About these data: all values are estimated by a machine-learned model of the named method and are neither calculated nor measured. Some random noise has been added.

For reference, the ML-predicted r2SCAN work of adhesion (energy per area to part the interface into relaxed surfaces, leaving the impurity where the energy is lower) for the K(110)/TaN(110) (rock salt structure) stack with F impurities at 9.8e14 cm⁻² between the layers (remark: not checked against measurements) is 1.0 J/m².
For the interfacial work of separation (both surfaces relaxed, impurity retained by the one that binds it more strongly) of W(110) in contact with Si-ended FeSi-type CoSi(111) across an interface containing 1.0e15 B atoms per square centimetre (remark: this method has passed no lab check, and failed one on pairs that react), ML-predicted r2SCAN+rVV10 yields 4.4 J/m².
If ML-predicted r2SCAN is used for the Sb(0001)/WO2(111) (tugarinovite structure) interface with S at an areal density of 6.4 nm^-2 (remark: not checked against measurements), the resulting work of separation after relaxation is 0.1 J/m2.
Turning to the Cu(111)/HfSiO4(101) (zircon structure) boundary decorated with an amount of Cl equivalent to 0.62 ML (remark: not checked against measurements), the ML-predicted r2SCAN impurity-modified work of separation amounts to 0.5 J/m².
Based on ML-predicted r2SCAN+rVV10, the interfacial work of separation (both surfaces relaxed, impurity retained by the one that binds it more strongly) for a film of Rh(111) on lithium niobate-type LiNbO3(11-20) with 9.8e14 F atoms per square centimetre at the interface (remark: this method failed a lab check: a work of adhesion's change between two substrates) is estimated at 1.3 J/m2.
The entry for a film of RuAl(110) on ruthenium diboride-type RuB2(210) with an amount of Cr equivalent to 0.89 ML at the interface (remark: not checked against measurements) records the ML-predicted r2SCAN film-substrate work of separation (including relaxation, with the impurity remaining on the surface where it is more stable) as 4.43 J/m2.
What does ML-predicted r2SCAN+rVV10 give for the work of separation of In(101) on C49-type ZrSi2(001) with Al at 8.2 atoms per nm² trapped beneath the film (remark: this method has passed no lab check, and failed one on pairs that react)? about 1.20 J/m2.
The work of separation (relaxed, with the impurity staying on whichever surface gives the lower energy) that ML-predicted r2SCAN assigns to a layer of Sn(100) on a substrate of Ta-ended aluminium diboride-type TaB2(0001) with an amount of O equivalent to 1 ML sandwiched between them (remark: not checked against measurements) is 0.26 J/m².
The ML-predicted r2SCAN+rVV10 number for the impurity-modified work of separation of the Ta(110)/Ta2O5(100) (B-type pentoxide structure) boundary decorated with F at a dose of 1.0e15 cm^-2 (remark: this method failed a lab check: a work of adhesion's change between two substrates) is 0.8 J/m2.
